These calculated values have been blurred a little, so none is exact.

The entry for a titanium substitutional on hafnium next to a lithium interstitial defect in monoclinic hafnium dioxide (P21/c) records the approximate HSE06 pair binding energy for neutral pair from neutral constituents (positive means attraction) as about 2.83 eV.
Here the migration barrier within the (0 0 1) plane for chlorine diffusing interstitially in tungsten diselenide (WSe2) (P63/mmc, bulk 2H, q=-1) (remark: r2SCAN's barrier changed by -0.29 eV from the smaller supercell to the larger, so it may not be converged in the cell's size) is given by approximate r2SCAN as about 1.67 eV.
Using approximate r2SCAN, we find that the migration barrier within the (0 1 0) plane for vacancy-mediated indium diffusion on the hafnium sublattice in hafnium dioxide (HfO2) (Pca21, polar orthorhombic, q=-5) (remark: The guest and the vacancy have formal charges of one sign, so they may repel, and be kept together only by the definition; The r2SCAN search in 96 sites also met a path whose top is at only about 2.2 eV) is 2.66 eV.
Approximate HSE06 | C migration by the vacancy mechanism in Y2O3 (Ia-3, bixbyite, on O's site, paired with a vacancy of O, charge -2) (remark: At the highest saddle the closed shell isn't the lowest electronic state) | ΔEm for 3D migration | about 2.4 eV
In the approximate r2SCAN+rVV10 description of the IrO2 (110)–1L ZrSe2 interface, the unrelaxed work of separation W_sep is 0.13 J m-2.
Within the approximate r2SCAN approximation, the interfacial segregation energy relative to bulk Si0.5Ge0.5 for thallium occupying Ge or Si lattice sites at the interface of Si0.5Ge0.5 on (110)-oriented silicon (1.19×10¹⁴/cm²) (remark: the alloy is an ordered stand-in) takes the value 0.07 eV.
[approximate HSE06] The interfacial segregation energy relative to bulk In0.5Ga0.5As for scandium sitting on gallium or indium sites where the In0.5Ga0.5As layer meets the underlying InP(001) (1.43×10¹⁴/cm²) is about -0.26 eV.
For a tin substitutional on silicon next to a copper interstitial defect in alpha-quartz silicon dioxide (P3221) (remark: the host may rearrange around Sn_Si–Cu_i(-1)), the (+/-) thermodynamic transition level below the conduction band edge at the approximate HSE06 level of theory is 3.60 eV.
According to approximate r2SCAN, the E_rel (lowest found at r = 3.73 Å, q = -2, zero at the nearest pair) for a carbon substitutional on nitrogen next to a cadmium substitutional on gallium in gallium(III) nitride (GaN) equals -0.66 eV.
The approximate r2SCAN (VASP, relaxed) number for the E_seg relative to the bulk of a-Ti0.50(Si,Ge)0.50/Si0.5Ge0.5 contact sample #17 with Si-site In (plane 1, site #1, neighbors 1 × Ti, 1 × Ge, 3 × Si) is about -0.7 eV.
With approximate r2SCAN (VASP, relaxed), the change in electron Schottky barrier height for Se for Si in the film (site 10, with 7 Ti and 2 Si as neighbours) at a contact of amorphous Ti0.50Si0.50 on Si, sample 8 is -0.1 eV.
The approximate HSE06 data give the metastable (4+/3+) thermodynamic transition level above the valence band edge for C on O's site next to Ge on Zr's site in monoclinic ZrO2 (P21/c) as 3.05 eV.
The approximate HSE06 (0/2-) thermodynamic transition level above the valence band edge for an aluminum substitutional on silicon next to a sodium interstitial defect in quartz (silicon dioxide) (P3221) (remark: the host may rearrange around Al_Si–Na_i(-2); some electrons of Al_Si–Na_i(-2) may be the host's own) is 7.7 eV.
In the approximate r2SCAN description of a carbon substitutional on nitrogen next to a carbon substitutional on nitrogen in beta-silicon nitride (P63/m), the metastable (-/2-) thermodynamic transition level above the valence band edge is about 2.93 eV.
For the change in electron Schottky barrier height for the P-for-Si substitution in layer 2 of a-Ti0.50Si0.50/Si interface sample 7 (site 1, NN: 1 Ti + 4 Si), the approximate HSE06+SOC value is about -0.24 eV.
The approximate r2SCAN unrelaxed work of separation for the crystalline Hf3Nb–a-HfO2 interface (remark: a learned potential made the glass) is 3.74 J m-2.
Density functional theory with approximate HSE06 puts the shift of the VBO and CBO (In0.5Ga0.5P − GaAs) for nitrogen sitting on arsenic or phosphorus sites where the In0.5Ga0.5P layer meets the underlying GaAs(001) (1.56×10¹⁴/cm²) at 0.01 eV.
